Estimates, from a fitted model

Columns: ML-estimated lattice constant a [Å]; ML-estimated melting temperature [K]; ML-estimated enthalpy of formation [eV/atom]
P-3m1 BaK2Mg(PO4)2: 5.243 1500 -2.95
tetragonal GePdSi (No. 129): 5.635 980 -0.32
Fm-3m Sn0.7Pt0.3S: 7.56 1100 -0.55
Pm-3m KBiIr2O6: 6.62 1400 -1.13
cubic Mn$_3$Rh$_{20}$Si$_6$ (No. 225): 7.94 1800 -0.61
I4/mmm LuFe1.54Ni0.46Si2: 3.874 1700 -0.65
hexagonal Ba$_3$CoHf$_3$P$_3$ (No. 176): 8.68 1700 -0.98
trigonal EuIn$_2$Mg$_2$ (No. 164): 4.668 1100 -0.40
cubic Ca$_{0.8}$Y$_{0.2}$F$_{2.26}$ (No. 225): 6.63 1400 -4.28
cubic Br$_6$K$_2$S (No. 225): 10.29 790 -0.92
trigonal O$_6$SrTeTi (No. 149): 5.143 1800 -2.48
tetragonal B$_2$Cr$_2$Ho (No. 139): 3.608 2000 -0.43
cubic CaGaH$_3$ (No. 221): 4.210 860 -0.39
Pm-3n CaCd3N4: 6.52 1200 -0.01
R3c Na2SrSnO4: 6.50 1800 -2.26
tetragonal Ti$_{0.05}$B$_{0.95}$W (No. 141): 4.251 3000 -0.41
rhombohedral Br$_9$Tb$_2$Tl$_3$ (No. 167): 8.53 840 -1.62
cubic Ta$_{0.8}$Ge$_{0.2}$ (No. 229): 5.818 2500 -0.23
cubic Rh$_2$Sc (No. 227): 7.28 1900 -0.65
trigonal InO$_6$RhTe (No. 163): 5.002 1600 -1.36
cubic InPt$_4$Tb (No. 216): 7.53 1900 -0.81
rhombohedral Mg$_3$NaO$_6$Ta (No. 167): 7.19 1900 -2.96
tetragonal Al$_{12}$Mg$_5$Ni$_4$Si$_6$Y$_5$ (No. 123): 5.277 1400 -0.55
rhombohedral Ca$_{0.3}$Ba$_{1.7}$SeS (No. 166): 4.997 2000 -2.38
tetragonal Bi$_2$CrSr (No. 139): 4.554 1200 -0.47
hexagonal Ir$_{2.5}$Fe$_{0.5}$Si$_{0.48}$P$_{0.52}$ (No. 191): 6.68 1700 -0.38
P42/mnm BaCd4Pd2: 9.56 1000 -0.47
tetragonal BaNiSe$_2$ (No. 129): 4.984 1500 -1.25
I-42m Na2ZnGeS0.21Se3.79: 7.76 990 -0.87
hexagonal B$_2$LuMn$_3$ (No. 191): 5.283 1800 -0.41
tetragonal Ge$_2$O$_7$Sm$_2$ (No. 92): 7.89 1800 -2.90
rhombohedral La$_3$Mg$_2$O$_{14}$Sb$_3$ (No. 166): 7.06 2000 -2.78